crystal & symmetry & system & functional & remark & result \\
\hline
non-crystalline Si–Sc–O (30.8 at.% Si, 3 at.% Sc and 66.2 at.% O) & - & - & ML-r²SCAN+rVV10 & a learned potential made the glass & Young's modulus 66 GPa \\
two-layer NaB(OH)4 & - & - & ML-r²SCAN+rVV10 & this method failed a lab check & work of separation 0.563 J/m² \\
Sr3Sc(SiO3)F7 & Cmcm & neutral V_O center, O-rich & ML-r2SCAN & - & defect formation energy 6.13 eV \\
In(001)/single-layer PtSe2 contact & - & - & ML-r²SCAN+rVV10 with HSE06 band edges & this method failed a lab check & electron barrier 0.69 eV \\